## MnAlTl5Cl10 (space group Pbcm)
ML-r2SCAN results
electron polaron mass: 1.89 m_e